Rough figures, taken from calculations and perturbed at random

Q: What does approximate HSE06 give for the (F_O–Lu_Hf) defect complex in monoclinic hafnium dioxide in P21/c (remark: at or just beyond a band edge in HSE06)?
A: The transition level ε(2-/-) measured from the VBM is 5.79 eV.